{"compound": "orthorhombic Rb7BaLu3B15PO34", "space_group": "Pmmn, #59", "method": "ML-r2SCAN meta-GGA", "shear modulus [GPa]": 26.7}
{"compound": "orthorhombic CuGa2SSe2", "space_group": "Cmc21, #36", "method": "ML-r2SCAN meta-GGA", "shear modulus [GPa]": 26.1}
{"compound": "Se7Ga8", "space_group": "C2/m", "method": "ML-r2SCAN meta-GGA", "shear modulus [GPa]": 15.2}
{"compound": "tetragonal LaY3Ge3", "space_group": "P41, #76", "method": "ML-r2SCAN meta-GGA", "shear modulus [GPa]": 41.9}